According to ML-DFT (r2SCAN), the (10-14) surface plane of rhombohedral EuO8P2Sr2 [R-3m] has a specific surface energy of 0.65 J m-2.

At the ML-DFT (r2SCAN) level, the (0001) surface plane of rhombohedral Al2InPt8 [R3] shows a specific surface energy of 1.44 J m-2.

According to ML-r2SCAN+rVV10, the (110) surface plane of fcc Mg has a specific surface energy of 0.85 J m-2.

According to ML-DFT (r2SCAN), the (11-21) surface plane of trigonal Fe2Ti [P-3m1] has a specific surface energy of 2.55 J m-2.

At the ML-r2SCAN+rVV10 level, the (11-23) surface of Cs2BaMo2O8 [R3m] shows a specific surface energy of 0.44 J m-2.

At the ML-DFT (r2SCAN) level, the (101) surface plane of orthorhombic GePdRh [Pnma] shows a specific surface energy of 1.55 J m-2.

According to ML-DFT (r2SCAN), the (130) surface of Nb3AgAu2Mn3 [Cmcm] has a specific surface energy of 1.73 J m-2.

According to ML-DFT (r2SCAN), the (111) surface plane of monoclinic SrBr2·2H2O [C2/c] has a specific surface energy of 0.23 J m-2.

According to ML-DFT (r2SCAN), the (10-12) surface plane of trigonal AlCrO6W [P-31c] has a specific surface energy of 1.31 J m-2.

At the ML-DFT (r2SCAN) level, the (101) surface of Mg2Pd3Zn2 [Cmmm] shows a specific surface energy of 1.20 J m-2.

According to ML-DFT (LDA), the (102) surface of Nb5Mo [P4/mmm] has a specific surface energy of 2.77 J m-2.

According to ML-DFT (r2SCAN), the (111) surface plane of orthorhombic Cd4O13Sn2Tc2 [C2221] has a specific surface energy of 0.90 J m-2.